This document contains no calculations or measurements, only machine-learned estimates of what each named method would give. Some random noise has been added.

ML-estimated HSE06 puts the complex binding energy (sum of the two neutral formation energies minus that of the neutral pair) for a complex of one F atom in place of a host O atom and Ca at a site normally held by Al at nearest-neighbour separation in θ-Al2O3 at about 5.68 eV.
According to ML-estimated r2SCAN+rVV10, the relaxed work of adhesion for Re(0001)/wurtzite-type AlN(11-20) with C at a dose of 5.0e14 cm^-2 between film and substrate (remark: this method failed its lab check) equals 2.37 J/m².
With ML-estimated HSE06, the sequential binding energy (energy with which the preformed neutral cluster holds one further neutral interstitial) for an interstitial Al atom bound to a vacancy decorated with two Al on adjacent substitutional sites in silicon is 3.64 eV.
ML-estimated HSE06 | an extra N atom between lattice sites held at the Mg2V cluster in germanium | neutral-interstitial binding energy | about 3.90 eV
The value we adopt for the ML-estimated r2SCAN best-site segregation energy of one S atom in an interstitial position at the buried interface of Ni2Ga3 (relaxed from COD 7221118)-covered Si(001) (remark: an idealized interface) is -1.7 eV.
For reference, the ML-estimated HSE06 neutral-pair binding energy for Ge containing the Sn-on-Ge substitution and Pd at an interstitial site as nearest neighbours is 0.2 eV.
At the ML-estimated HSE06 level, the neutral binding energy (referenced to the two isolated neutral defects, positive if pairing is favoured) for an interstitial W atom adjacent to a substitutional Pd atom in germanium is 2.0 eV.
Method: ML-estimated r2SCAN; property: interface segregation energy (referenced to the dopant inside the semiconductor, negative if the best interface site attracts it); structure: an interstitial Al atom at the interface between amorphous Y0.6B0.4O1.5 and Si(001) (remark: an idealized interface; a learned potential made the glass); value: about -1.1 eV.
For a single Sb atom replacing Si placed at the YC2-on-Si(110) interface (remark: an idealized interface), the segregation energy per atom (most stable interface position minus a position inside the semiconductor) at the ML-estimated r2SCAN level of theory is about -1.1 eV.
The entry for Cu(111) on Zr-ended ZrB2(0001) (aluminium diboride structure) with N impurities at 3.3e14 cm⁻² where the two meet (remark: not checked against measurements) records the ML-estimated r2SCAN relaxed work of separation (cost per unit area of detaching the film, with the impurity on the more favourable face) as 2.6 J/m².
System: Sn at a site normally held by Si at the SiGe(001) face beneath a layer of ScSi (remark: an idealized interface); functional: ML-estimated r2SCAN; solute segregation energy (energy with the dopant at its preferred interface site less that with it in the semiconductor): -0.07 eV.
The neutral-interstitial binding energy that ML-estimated HSE06 assigns to the complex formed when O at an interstitial site joins a vacancy decorated with two S on adjacent substitutional sites in Si (Fd-3m) is 2.6 eV.
